The following values are all machine-learning estimates of the named functional's results, rather than calculations or measurements. Some random noise has been added.

The segregation energy (minimum dopant energy over interface sites minus its energy within the semiconductor) that surrogate r2SCAN meta-GGA assigns to a single carbon interstitial located at the Si(110)/FeCo₂Si boundary (remark: an idealized interface) is about -2.3 eV.
When Ag(111) on N-terminated Ta₂N(1̄21̄1) with 1.4e15 nitrogen atoms per square centimetre between them (remark: not checked against measurements) is treated with surrogate r2SCAN meta-GGA, the separation energy per unit area (after relaxation, impurity kept on the side that minimizes the energy) is about 0.7 J/m^2.
Note that the surrogate HSE06 hybrid DFT E_bind (neutral defects, isolated defects minus complex) for a vacancy of B next to interstitial N in h-BN (P63/mmc) is about 6.26 eV.
For reference, the surrogate HSE06 hybrid DFT defect-pair binding energy for single-layer MoTe₂ with a single carbon adatom sitting right next to selenium on the Mo sublattice (remark: all defects neutral) is 0.2 eV.
The predicted segregation energy (energy change on moving the dopant from inside the semiconductor to its most stable interface site) for the V₃Pt/Si(111) heterointerface hosting magnesium on a host lattice site (remark: an idealized interface), using surrogate r2SCAN meta-GGA, is -2.19 eV.
Next is Cu on Ga's site next to interstitial Au in zinc-blende GaP (F-43m), where surrogate HSE06 hybrid DFT puts the binding energy (neutral pair from neutral constituents, positive if bound) at about 1.85 eV.
For the boron–palladium complex (B_Si–Pd_i) in zinc-blende Si0.5Ge0.5 (F-43m, cubic, ordered alloy structure), surrogate HSE06 hybrid DFT gives the pair binding energy (positive if bound) for neutral pair from neutral constituents as 1.1 eV.
